# Output of a DFT surrogate for known or invented materials (not calculations)

Task: estimate the ML-DFT (r2SCAN) result for orthorhombic CuY<sub>3</sub>Zn<sub>2</sub> in Cmmm.
Answer: CIE 1976 lightness 73.2

Task: estimate the ML-DFT (r2SCAN) result for tetragonal IrVZr<sub>2</sub> in P4/mmm.
Answer: CIE 1976 lightness 78.3